crystal	space group	case	method	remark	result
Ce2Lu2Sc3Si8As3	P63mc	-	ML-r2SCAN	-	permittivity at 633 nm (ε1) 7
CsSiAsTe	P21/c	-	ML-HSE06	-	estimated least direct gap 2.2 eV
BaTcH9	P63/mmc	-	ML-HSE06	-	electronic polarisability 12 Å³ per formula unit
MnPdY2	Amm2	-	ML-r2SCAN	-	interband ε2 (5 eV) 5.9
Pd2SeBr2	I-4m2	-	ML-r2SCAN	-	volume 27 Å³/atom
YUO4	P2/c	-	ML-r2SCAN shifted to the HSE06 gap	-	onset of direct absorption at 10 per μm 4.4 eV
Co4FeO8	C2	-	ML-r2SCAN	-	magnon bandwidth 53 meV
Cs9H2S3F4	P-3m1	-	ML-r2SCAN+rVV10 shifted to the HSE06 gap	-	direct absorption at 589 nm 0 per μm
Hf4Cu3Bi12As9S5	P4/mmm	-	ML-r2SCAN+rVV10	-	width of hyperbolic range 0.12 eV
Y4ScSe4	Cmmm	-	ML-r2SCAN	-	Poisson ratio 0.30
Os(0001)/YPO4(100) (zircon type)	-	-	ML-r2SCAN+rVV10	-	spacing 2.2 Å
LaNi2Sc20	Fd-3m	-	ML-r2SCAN	-	interband ε2 (0.75 eV) 48
LaMg(CN2)N	R3m	-	ML-DD-r2SCANH with spin-orbit coupling	-	excess of the least direct gap over the band gap by DD-r2SCANH 0.53 eV
La2Al2In	P4/mbm	-	ML-r2SCAN	-	colour CIELAB (L*) 81
InMo3O6	P6322	-	ML-r2SCAN	-	cohesive energy with spin-orbit coupling 5.4 eV/atom
Ti3Co4Be7Ca	P3	-	ML-r2SCAN	-	magnetisation 0.01 T
Ba3TeS2	Fddd	-	ML-r2SCAN+rVV10	-	gap slope with pressure -52 meV/GPa
Hf2RuAg6	C2/m	-	ML-r2SCAN	-	resistivity times mean free path along best axis 16 ×10⁻¹⁶ Ω m²
Tc2N	P63/mmc	-	ML-r2SCAN	-	states at Fermi level with spin-orbit coupling 0.50 per eV per atom
KLi2Hg4Fe8As8P4	C2/m	-	ML-r2SCAN	-	net moment 0.00 μB/atom
K3NbSe4	Pnma	N(Nb)	ML-r2SCAN+rVV10 with HSE06 band edges	further charges may be stable	transition level below conduction band (0/-1) 0.9 eV
TiNbAu4	I4/mmm	-	ML-r2SCAN	-	interband ε2 (3 eV) 14
PuNbSe4	C2/m	-	ML-r2SCAN+rVV10	-	rms Fermi velocity 2.1 ×10⁵ m/s
BiInWO6	P-31c	-	ML-r2SCAN	-	hole polaron binding 115 meV